Neural-network predictions for known or invented materials (not calculations).

We ran ML-r²SCAN with HSE06's shift on amorphous Al43Y37Bi13Zr7 oxide (remark: a learned potential made the glass; this method failed a lab check) and found that its estimated Tauc bandgap Eg is 4.33 eV. We ran ML-r²SCAN with HSE06's shift on melt-quenched amorphous Ti0.53Nb0.29La0.18O2.055 (remark: a learned potential made the glass; this method failed a lab check) and found that its estimated Tauc bandgap Eg is 4.19 eV. When amorphous Ag30Si19Se51 is calculated with ML-r²SCAN with HSE06's shift (remark: a learned potential made the glass; this method failed a lab check), the estimated Tauc bandgap Eg is 1.58 eV. We ran ML-r²SCAN with HSE06's shift on melt-quenched amorphous Hf0.96Si0.04O2 (remark: a learned potential made the glass; this method failed a lab check) and found that its estimated Tauc bandgap Eg is 5.51 eV. We ran ML-r²SCAN with HSE06's shift on amorphous Si76Ni24 oxide (remark: a learned potential made the glass; this method failed a lab check) and found that its estimated Tauc bandgap Eg is 5.36 eV. When melt-quenched amorphous Te0.56Hf0.25Nb0.19O2.095 is calculated with ML-r²SCAN with HSE06's shift (remark: a learned potential made the glass; this method failed a lab check), the estimated Tauc bandgap Eg is 3.76 eV. When amorphous Si27Te8Se65 is calculated with ML-r²SCAN with HSE06's shift (remark: a learned potential made the glass; this method failed a lab check), the estimated Tauc bandgap Eg is 1.93 eV. We ran ML-r²SCAN with HSE06's shift on melt-quenched amorphous Y0.42Zn0.41Mg0.17O1.21 (remark: a learned potential made the glass; this method failed a lab check) and found that its estimated Tauc bandgap Eg is 3.73 eV. When amorphous Zn60Ba31Ti9 oxide is calculated with ML-r²SCAN with HSE06's shift (remark: a learned potential made the glass; this method failed a lab check), the estimated Tauc bandgap Eg is 3.24 eV. When amorphous Ge22Se58S20 is calculated with ML-r²SCAN with HSE06's shift (remark: a learned potential made the glass; this method failed a lab check), the estimated Tauc bandgap Eg is 1.89 eV. We ran ML-r²SCAN with HSE06's shift on melt-quenched amorphous HfSiOxNy (Hf:Si = 97:3, O:N = 50:50) (remark: a learned potential made the glass; this method failed a lab check) and found that its estimated Tauc bandgap Eg is 3.24 eV. We ran ML-r²SCAN with HSE06's shift on melt-quenched amorphous In0.44Ga0.26Se0.3 (remark: a learned potential made the glass; this method failed a lab check) and found that its estimated Tauc bandgap Eg is 0.45 eV. When melt-quenched amorphous Si0.45Al0.31Nb0.24O1.965 is calculated with ML-r²SCAN with HSE06's shift (remark: a learned potential made the glass; this method failed a lab check), the estimated Tauc bandgap Eg is 4.63 eV. When amorphous Pd58Ta42 oxide is calculated with ML-r²SCAN with HSE06's shift (remark: a learned potential made the glass; this method failed a lab check), the estimated Tauc bandgap Eg is 3.63 eV. When amorphous N74B26 oxide is calculated with ML-r²SCAN with HSE06's shift (remark: a learned potential made the glass; this method failed a lab check), the estimated Tauc bandgap Eg is 4.49 eV. We ran ML-r²SCAN with HSE06's shift on melt-quenched amorphous In0.58Y0.28Si0.14O1.57 (remark: a learned potential made the glass; this method failed a lab check) and found that its estimated Tauc bandgap Eg is 3.17 eV.